Estimates, from a fitted model

For each compound: ML-estimated Debye θ [K]; ML-estimated formation enthalpy [eV/atom]
Pb₀.₂₃Sn₀.₇₇Se₀.₆Te₀.₄ | 190 -0.40
BaSiCu2S4 | 317 -1.12
RuNd₆Sb₂ | 197 -0.73
TiSi₃Ni | 566 -0.54
PtReCo₂ | 379 -0.06
Nd2Pd2.13Ce0.87 | 149 -0.74
Y₄.₃Mg₀.₇Ir | 227 -0.43
Pd₅CaAs₃ | 235 -0.64
Cr13Au126 | 158 0.00
Pt₂AlTa | 227 -0.83
Sn₀.₇₄Pb₀.₂₆Bi₄Te₇ | 152 -0.22
K₂CuSi₂Ag₄O₈ | 272 -1.64
GaSnPr | 293 -0.73
CaGe₂Rh₂ | 332 -0.81
Zr2Ni0.86Fe0.14 | 225 -0.34
SrGe2Ga2 | 301 -0.42
Ga₇Si₅Y₄ | 387 -0.57
CdSiSb₂ | 223 -0.03
Lu₀.₁₆Sc₀.₈₄MnSi | 450 -0.66
Zn₂.₁₅Ag₄.₂Al₀.₈B₂ | 280 0.00
ZrRuP₀.₁As₀.₉ | 319 -0.97
YSb₂PO₇ | 335 -2.44
Co₁.₁₇₅In₀.₀₇₅Sb | 345 -0.17
FePO | 767 -1.23
Zr₂Al₀.₂₇Bi₀.₇₃C | 360 -0.87
SbPd2B2 | 281 -0.17
Cd0.85Zn0.15SnAs2 [I-42d] | 236 -0.16
Pt₂Sc | 294 -1.01
cubic Ni₀.₀₇Au₀.₉₃ [Fm3̄m, cubic] | 169 0.04
IrLaB₃ | 422 -0.66
LaCo2CS2 | 380 -0.91
Ir₂Hg₂KBrO₁₁ | 205 -0.63